ML-r2SCAN+rVV10 predicts that amorphous 62.8SnO2·16.3In2O3·20.9SiO2 (remark: a learned potential made the glass) has a volumetric mass density of 5.93 g/cm^3. ML-r2SCAN+rVV10 gives amorphous Al25In25Te50 (remark: a learned potential made the glass) a volumetric mass density of 5.11 g/cm^3. ML-r2SCAN+rVV10 gives amorphous Si0.63W0.37O0.948N0.948 (remark: a learned potential made the glass) a volumetric mass density of 5.18 g/cm^3. ML-r2SCAN+rVV10 gives amorphous 76.5ZrO2·23.5Sc2O3 (remark: a learned potential made the glass) a volumetric mass density of 4.96 g/cm^3. ML-r2SCAN+rVV10 predicts that amorphous Si0.72B0.19Al0.09O0.294N1.044 (remark: a learned potential made the glass) has a volumetric mass density of 2.83 g/cm^3. ML-r2SCAN+rVV10 gives amorphous Sb11P14Te75 (remark: a learned potential made the glass) a volumetric mass density of 5.51 g/cm^3. ML-r2SCAN+rVV10 predicts that amorphous 56.6HfO2·20.5In2O3·22.9MgO (remark: a learned potential made the glass) has a volumetric mass density of 7.69 g/cm^3. ML-r2SCAN+rVV10 predicts that amorphous Mn73Y16La11 oxide (remark: a learned potential made the glass) has a volumetric mass density of 4.72 g/cm^3. ML-r2SCAN+rVV10 gives amorphous 87.4SiO2·5.3Al2O3·7.4ZrO2 (remark: a learned potential made the glass) a volumetric mass density of 2.43 g/cm^3. ML-r2SCAN+rVV10 gives amorphous Ta64Nb20Ti16 oxide (remark: a learned potential made the glass) a volumetric mass density of 6.38 g/cm^3. ML-r2SCAN+rVV10 predicts that amorphous In47Sn37B16 oxide (remark: a learned potential made the glass) has a volumetric mass density of 6.26 g/cm^3. ML-r2SCAN+rVV10 gives amorphous As67Te31Se2 (remark: a learned potential made the glass) a volumetric mass density of 5.15 g/cm^3. ML-r2SCAN+rVV10 predicts that amorphous Nb15Sb9Se76 (remark: a learned potential made the glass) has a volumetric mass density of 4.67 g/cm^3. ML-r2SCAN+rVV10 gives amorphous 59.2ZnO·11.7In2O3·14.5MgO·14.5SiO2 (remark: a learned potential made the glass) a volumetric mass density of 5.15 g/cm^3. ML-r2SCAN+rVV10 gives amorphous As35Se23S42 (remark: a learned potential made the glass) a volumetric mass density of 3.49 g/cm^3. ML-r2SCAN+rVV10 predicts that amorphous 55.4ZrO2·13La2O3·23.7HfO2·7.9TiO2 (remark: a learned potential made the glass) has a volumetric mass density of 6.40 g/cm^3. ML-r2SCAN+rVV10 gives amorphous Si80Hf20 oxide (remark: a learned potential made the glass) a volumetric mass density of 3.38 g/cm^3. ML-r2SCAN+rVV10 gives amorphous 49Al2O3·20B2O3·20Na2O·11Ta2O5 (remark: a learned potential made the glass) a volumetric mass density of 3.41 g/cm^3. ML-DFT-r2SCAN predicts that amorphous B72P28 (remark: a learned potential made the glass) has a volumetric mass density of 4.31 g/cm^3. ML-DFT-r2SCAN predicts that Fe59Co19Al9B13 glass (remark: a learned potential made the glass) has a volumetric mass density of 7.20 g/cm^3. ML-r2SCAN+rVV10 gives amorphous 33.1In2O3·59.2SnO2·7.7Ga2O3 (remark: a learned potential made the glass) a volumetric mass density of 6.63 g/cm^3. ML-DFT-r2SCAN gives Co62Ta26Al12 glass (remark: a learned potential made the glass) a volumetric mass density of 11.18 g/cm^3. ML-r2SCAN+rVV10 predicts that amorphous Ta48Y33Hf19 oxide (remark: a learned potential made the glass) has a volumetric mass density of 7.54 g/cm^3. ML-r2SCAN+rVV10 gives amorphous Ge14Te70S16 (remark: a learned potential made the glass) a volumetric mass density of 5.09 g/cm^3.